ML estimates for possibly hypothetical materials (not first-principles results):

Within ML-r²SCAN with HSE06's shift, amorphous La73Pt19Pb8 oxide (remark: a learned potential made the glass; this method failed a lab check) is found to have an estimated Tauc band gap of 3.56 eV.
Within ML-r²SCAN with HSE06's shift, amorphous Se65Sn35 (remark: a learned potential made the glass; this method failed a lab check) is found to have an estimated Tauc band gap of 0.94 eV.
Within ML-r²SCAN with HSE06's shift, amorphous Hf63Sr37 oxynitride with 6% N (remark: a learned potential made the glass; this method failed a lab check) is found to have an estimated Tauc band gap of 4.60 eV.
amorphous Ta49Y31Hf20 oxide was studied in ML-r²SCAN with HSE06's shift (remark: a learned potential made the glass; this method failed a lab check), where its estimated Tauc band gap equals 4.91 eV.
Within ML-r²SCAN with HSE06's shift, amorphous Ta0.73Al0.27OxNy (N/(N+O) = 0.23) (remark: a learned potential made the glass; this method failed a lab check) is found to have an estimated Tauc band gap of 3.74 eV.
amorphous Te43Ca35As12Se10 was studied in ML-r²SCAN with HSE06's shift (remark: a learned potential made the glass; this method failed a lab check), where its estimated Tauc band gap equals 1.59 eV.
amorphous Ge0.8P0.2OxNy (N/(N+O) = 0.23) was studied in ML-r²SCAN with HSE06's shift (remark: a learned potential made the glass; this method failed a lab check), where its estimated Tauc band gap equals 4.05 eV.
amorphous SiO2-Al2O3-Sc2O3 (30.6 mol% Al2O3 and 5.4 mol% Sc2O3, balance SiO2) was studied in ML-r²SCAN with HSE06's shift (remark: a learned potential made the glass; this method failed a lab check), where its estimated Tauc band gap equals 6.21 eV.
Within ML-r²SCAN with HSE06's shift, amorphous PbO-TeO2 (43 mol% TeO2, balance PbO) (remark: a learned potential made the glass; this method failed a lab check) is found to have an estimated Tauc band gap of 3.29 eV.
Within ML-r²SCAN with HSE06's shift, amorphous B2O3-SiO2-PbO (20 mol% SiO2 and 13.3 mol% PbO, balance B2O3) (remark: a learned potential made the glass; this method failed a lab check) is found to have an estimated Tauc band gap of 6.09 eV.
Within ML-r²SCAN with HSE06's shift, amorphous La77Al14Hf9 oxide (remark: a learned potential made the glass; this method failed a lab check) is found to have an estimated Tauc band gap of 5.15 eV.
Within ML-r²SCAN with HSE06's shift, amorphous Ge17Sb25Se46Te12 (remark: a learned potential made the glass; this method failed a lab check) is found to have an estimated Tauc band gap of 1.09 eV.
Within ML-r²SCAN with HSE06's shift, amorphous Al56Mg38W6 oxynitride with 50% N (remark: a learned potential made the glass; this method failed a lab check) is found to have an estimated Tauc band gap of 3.70 eV.
Within ML-r²SCAN with HSE06's shift, amorphous Si50B33Cu17 oxynitride with 23% N (remark: a learned potential made the glass; this method failed a lab check) is found to have an estimated Tauc band gap of 4.62 eV.
amorphous Nb2O5-ZrO2-HfO2-Al2O3 (27.2 mol% HfO2, 22.4 mol% Nb2O5 and 13.6 mol% Al2O3, balance ZrO2) was studied in ML-r²SCAN with HSE06's shift (remark: a learned potential made the glass; this method failed a lab check), where its estimated Tauc band gap equals 4.39 eV.
Within ML-r²SCAN with HSE06's shift, amorphous Ge40Te28Se22Bi10 (remark: a learned potential made the glass; this method failed a lab check) is found to have an estimated Tauc band gap of 0.57 eV.
amorphous Te67Ge26Sb7 was studied in ML-r²SCAN with HSE06's shift (remark: a learned potential made the glass; this method failed a lab check), where its estimated Tauc band gap equals 0.51 eV.
Within ML-r²SCAN with HSE06's shift, amorphous Sb22Ge10Se62P6 (remark: a learned potential made the glass; this method failed a lab check) is found to have an estimated Tauc band gap of 1.55 eV.
amorphous La62Si21Zr17 oxide was studied in ML-r²SCAN with HSE06's shift (remark: a learned potential made the glass; this method failed a lab check), where its estimated Tauc band gap equals 5.44 eV.
amorphous MgO-HfO2-TiO2 (43 mol% HfO2 and 7 mol% TiO2, balance MgO) was studied in ML-r²SCAN with HSE06's shift (remark: a learned potential made the glass; this method failed a lab check), where its estimated Tauc band gap equals 4.57 eV.
amorphous Ta58Si31Ir11 oxynitride with 47% N was studied in ML-r²SCAN with HSE06's shift (remark: a learned potential made the glass; this method failed a lab check), where its estimated Tauc band gap equals 3.30 eV.
Within ML-r²SCAN with HSE06's shift, amorphous Sc2O3/Nb2O5-doped HfO2 (10.1 mol% Sc2O3 and 8.9 mol% Nb2O5) (remark: a learned potential made the glass; this method failed a lab check) is found to have an estimated Tauc band gap of 4.48 eV.
amorphous Sb71Mg29 oxynitride with 49% N was studied in ML-r²SCAN with HSE06's shift (remark: a learned potential made the glass; this method failed a lab check), where its estimated Tauc band gap equals 2.63 eV.
amorphous Bi44Ge38As10Sb8 was studied in ML-r²SCAN with HSE06's shift (remark: a learned potential made the glass; this method failed a lab check), where its estimated Tauc band gap equals 0.44 eV.